SiO₂ [#136], substitutional F on the O site, growth conditions giving the lowest defect formation energy; ML-r²SCAN with HSE06 band edges (remark: further charges may be stable); ΔHf (EF = E_VBM + Eg/2) 1.2 eV
LaAlO₃ [#63], H interstitial, growth conditions giving the lowest defect formation energy; ML-r²SCAN with HSE06 band edges (remark: further charges may be stable); ΔHf (EF = E_VBM + Eg/2) 0.9 eV
ScPdSb [#216], Ni interstitial, growth conditions giving the lowest defect formation energy; ML-r²SCAN with HSE06 band edges (remark: further charges may be stable); ΔHf (EF = E_VBM + Eg/2) 1.6 eV
Cu₂HgGeS₄ [#31], antisite Hg on the Cu sublattice, growth conditions giving the lowest defect formation energy; ML-r²SCAN with HSE06 band edges (remark: further charges may be stable); ΔHf (EF = E_VBM + Eg/2) 0.4 eV
BiPaSe₄ [#10], antisite Se on the Bi sublattice, growth conditions giving the lowest defect formation energy; ML-r²SCAN+rVV10 with HSE06 band edges (remark: further charges may be stable); ΔHf (EF = E_VBM + Eg/2) 1.1 eV
Cu2ZnTiSe4 [I-42m], Se on Ti's site, in the growth that favours it most; ML-r²SCAN+rVV10 with HSE06 band edges (remark: further charges may be stable); ΔHf (EF = E_VBM + Eg/2) 1.7 eV
TlTbS₂ [#166], H interstitial; an ML model of the study of a defect (r²SCAN+rVV10, against HSE06's band edges) (remark: further charges may be stable); formation energy of the defect with the Fermi level at mid-gap, under growth conditions that favour it 1.6 eV
rankinite (Ca₃Si₂O₇), H interstitial; an ML model of the study of a defect (r²SCAN, against HSE06's band edges) (remark: further charges may be stable); formation energy of the defect with the Fermi level at mid-gap, under growth conditions that favour it 1.2 eV
WO3 [Pnma], Pt on W's site; an ML model of the study of a defect (r²SCAN, against HSE06's band edges) (remark: further charges may be stable); formation energy of the defect with the Fermi level at mid-gap, under growth conditions that favour it 3.2 eV
TiO₂ [#141], Cl interstitial; an ML model of the study of a defect (r²SCAN, against HSE06's band edges) (remark: further charges may be stable); formation energy of the defect with the Fermi level at mid-gap, under growth conditions that favour it 4.7 eV
Ra6SrZr(SmO3)6 [I-42m], Th on Ra's site, in the growth that favours it most; ML-r²SCAN with HSE06 band edges (remark: further charges may be stable); ΔHf (EF = E_VBM + Eg/2) -1.5 eV
Zn₂SnSiAs₄ [#82], antisite Si on the Sn sublattice, growth conditions giving the lowest defect formation energy; ML-r²SCAN with HSE06 band edges (remark: further charges may be stable); ΔHf (EF = E_VBM + Eg/2) 0.0 eV